LiNdS₂ (lithium neodymium sulfide) (space group Cm) was studied in ML-r2SCAN+rVV10, where its stiffness matrix element C12 equals 33 GPa. Within ML-r²SCAN, Zr₄PPd₃ (space group Pm) is found to have a stiffness matrix element C12 of 126 GPa.